formula, symmetry, functional, modulus of elasticity in shear [GPa]
Rb5GeSb3Cl22, C2/c, ML-r2SCAN+rVV10, 7
FeZnGaGe, P4_2nm, ML-r2SCAN meta-GGA, 65